ML estimates for known or invented materials (not simulated directly).

ZrPd$_6$Cu (P4/mmm)
functional: ML-r²SCAN
lowest bulk plasmon energy: 8.6 eV

Ca$_2$AuGe$_6$ (Amm2)
functional: ML-r²SCAN
lowest bulk plasmon energy: 14.6 eV

Sr$_3$Ca$_6$Ag$_8$As$_3$Se$_{14}$ (P4/mmm)
functional: ML-r²SCAN+rVV10
lowest bulk plasmon energy: 5.2 eV

Sn$_2$Pt$_5$Zn (Pbam)
functional: ML-r²SCAN
lowest bulk plasmon energy: 16.8 eV

Sr2CuIn3Ge4 (P-4m2)
functional: ML-r²SCAN
lowest bulk plasmon energy: 12.6 eV

La$_{14}$InSn (P4/mmm)
functional: ML-r²SCAN
lowest bulk plasmon energy: 10.2 eV

Te$_2$PtAs$_2$ (P6$_3$/mmc)
functional: ML-r²SCAN
lowest bulk plasmon energy: 18.3 eV

SrCa2LaIn4 (P-3)
functional: ML-r²SCAN
lowest bulk plasmon energy: 10.9 eV

Ba2Mg2Zn3InSn2 (P-4m2)
functional: ML-r²SCAN
lowest bulk plasmon energy: 10.8 eV

LaZrGa$_2$Al (I-4m2)
functional: ML-r²SCAN
lowest bulk plasmon energy: 13.9 eV

Li$_2$ZnAg$_3$B$_2$Pd$_6$ (R-3)
functional: ML-r²SCAN
lowest bulk plasmon energy: 11.1 eV

ordered Li$_3$Sn$_{0.8}$Ge$_{0.2}$ (P4/mmm)
functional: ML-r²SCAN
lowest bulk plasmon energy: 11.1 eV

ZrNi2Bi2Te3Se (I-4m2)
functional: ML-r²SCAN
lowest bulk plasmon energy: 17.0 eV

W$_7$Cr (R-3m)
functional: ML-r²SCAN
lowest bulk plasmon energy: 14.2 eV

HfZr4SnC2 (I-4)
functional: ML-r²SCAN
lowest bulk plasmon energy: 17.4 eV

Hf$_{42}$Cu$_3$Sn$_{14}$As$_8$ (P3m1)
functional: ML-r²SCAN
lowest bulk plasmon energy: 17.7 eV

Pt$_4$Sn$_3$Al (Cmmm)
functional: ML-r²SCAN
lowest bulk plasmon energy: 15.5 eV

SrAu$_5$Zn$_2$ (Immm)
functional: ML-r²SCAN
lowest bulk plasmon energy: 9.2 eV

Sr$_8$P$_5$S (I-4)
functional: ML-r²SCAN+rVV10
lowest bulk plasmon energy: 6.6 eV

Mg$_2$MnGe (P6$_3$/mmc)
functional: ML-r²SCAN
lowest bulk plasmon energy: 14.7 eV

Ca2Rh4Sn3 (Pmn21)
functional: ML-r²SCAN
lowest bulk plasmon energy: 13.2 eV

BaRuWP$_2$ (I-4m2)
functional: ML-r²SCAN
lowest bulk plasmon energy: 14.3 eV

Pd5Cu2Sb (I4/mmm)
functional: ML-r²SCAN
lowest bulk plasmon energy: 15.4 eV

HfCuZn$_{14}$ (Amm2)
functional: ML-r²SCAN
lowest bulk plasmon energy: 12.9 eV